Estimates for ideal, clean interfaces

β-MoTe2 (001) grown on tetragonal ZnSnP2 (110)
functional: surrogate r²SCAN+rVV10
remark: this method failed a lab check: work of separation
interface separation energy: 0.27 J/m2

orthorhombic Ru2Si (001) grown on orthorhombic Ti6Ge5 (010)
functional: surrogate r²SCAN+rVV10
interface separation energy: 4.26 J/m2

α-SeO2 (100) grown on rhombohedral MgPdF6 (0001)
functional: surrogate r²SCAN+rVV10
interface separation energy: 0.18 J/m2

hexagonal PdTe (10-10) grown on CrB-type TaB (010)
functional: surrogate r²SCAN+rVV10
interface separation energy: 3.46 J/m2

Ir (001)–MoO2 (100) interface
functional: surrogate r²SCAN+rVV10
remark: this method has passed no lab check, and failed one on pairs that react
work of interfacial separation per unit area: 2.27 J/m2

TaN (10-10) (P-6m2) grown on pyrite-type PdSb2 (100)
functional: surrogate r²SCAN+rVV10
interface separation energy: 0.79 J/m2

cubic TiN (100) grown on cubic ScPt (110)
functional: surrogate r²SCAN+rVV10
interface separation energy: 1.73 J/m2

orthorhombic Nb3B4 (001) grown on orthorhombic CaTiO3 (100)
functional: surrogate r²SCAN+rVV10
remark: this method failed a lab check: work of separation
interface separation energy: 2.55 J/m2

Fm-3m Pt(100) on Pnma CaSnO3(010)
functional: surrogate r²SCAN+rVV10
remark: this method failed a lab check: work of separation
interface separation energy: 2.12 J/m2

P63/mmc NiAs(10-10) on R-3c InF3(01-12)
functional: surrogate r²SCAN+rVV10
remark: this method failed a lab check: work of separation
interface separation energy: 0.51 J/m2

hexagonal MgB2 (10-11) grown on Mn5Si3-type Y5Si3 (10-10)
functional: surrogate r²SCAN+rVV10
interface separation energy: 2.99 J/m2

cubic ScPt (110) grown on fcc Pt (111)
functional: surrogate r²SCAN+rVV10
interface separation energy: 4.19 J/m2

Ni (001)–SnO2 (100) interface
functional: surrogate r²SCAN+rVV10
remark: this method failed a lab check: a work of adhesion's change between two substrates
work of interfacial separation per unit area: 2.16 J/m2

cubic ZrRu (100) grown on tetragonal MoO2 (101)
functional: surrogate r²SCAN+rVV10
interface separation energy: 4.16 J/m2

tetragonal BaTiO3 (100) grown on orthorhombic KNbO3 (100)
functional: surrogate r²SCAN+rVV10
interface separation energy: 1.06 J/m2

Mg(0001) on C-ended Ti3AlC(111) (antiperovskite structure)
functional: surrogate r²SCAN+rVV10
remark: this method has passed no lab check, and failed one on pairs that react
work of interfacial separation per unit area: 2.53 J/m2